# Neural-network predictions for known or invented materials

According to ML-HSE, amorphous magnesium germanium strontium oxynitride (Mg0.45Ge0.43Sr0.12O0.838N0.394) (remark: a learned potential made the glass) has a predicted band gap including tail states of 3.57 eV. According to ML-HSE, amorphous silicon lanthanum aluminum oxynitride (Si0.53La0.41Al0.06O1.284N0.321) (remark: a learned potential made the glass) has a predicted band gap including tail states of 4.54 eV. At the ML-r²SCAN level, amorphous Ge oxynitride with 23% N (remark: a learned potential made the glass) shows a predicted band gap including tail states of 2.65 eV. According to ML-HSE, amorphous silicon tantalum oxynitride (Si0.52Ta0.48O1.547N0.462) (remark: a learned potential made the glass) has a predicted band gap including tail states of 3.50 eV. At the ML-r²SCAN+D3 level, amorphous Se0.71Ga0.17Si0.12 (remark: a learned potential made the glass) shows a predicted bandgap without tail states of 1.63 eV. At the ML-HSE level, amorphous Si58Y42 oxynitride with 28% N (remark: a learned potential made the glass) shows a predicted band gap including tail states of 4.53 eV. According to ML-r²SCAN, amorphous As73Sc17Y10 oxide (remark: a learned potential made the glass) has a predicted band gap including tail states of 3.54 eV. At the ML-r²SCAN level, amorphous titanium silicon oxynitride (Ti0.64Si0.36O1.381N0.413) (remark: a learned potential made the glass) shows a predicted band gap including tail states of 2.07 eV.